| Compound | Functional | Remark | Work of separation [J/m²] |
|---|---|---|---|
| BL ScBiTe₃ | ML-r2SCAN+rVV10 | this method failed a lab check | 0.286 |
| BL TlSiTe₃ | ML-r2SCAN+rVV10 | this method failed a lab check | 0.307 |
| BL ThNI | ML-r2SCAN+rVV10 | this method failed a lab check | 0.277 |
| BL Nb₂GeTe₄ | ML-r2SCAN+rVV10 | this method failed a lab check | 0.328 |
| BL LaCl₂ | ML-r2SCAN+rVV10 | this method failed a lab check | 0.211 |
| BL GeSeS | ML-r2SCAN+rVV10 | this method failed a lab check | 0.246 |
| bilayer Pt2TlSe3 | ML-r2SCAN+rVV10 | this method failed a lab check | 0.478 |
| bilayer SeAg2Cl6 | ML-r2SCAN+rVV10 | this method failed a lab check | 0.234 |
| BL V₂NiTe₄ | ML-r2SCAN+rVV10 | this method failed a lab check | 0.378 |
| BL NbRhTe₄ | ML-r2SCAN+rVV10 | this method failed a lab check | 0.367 |
| BL IrNiTe₄ | ML-r2SCAN+rVV10 | this method failed a lab check | 0.747 |
| bilayer NaCoI4 | ML-r2SCAN+rVV10 | this method failed a lab check | 0.228 |